Estimates for ideal, clean interfaces

Compound, Functional, Remark, Work of separation [J/m²]
Ag(111) grown on Ba₂ZrO₄(110), estimated r2SCAN+rVV10, this method failed a lab check: work of separation, 0.73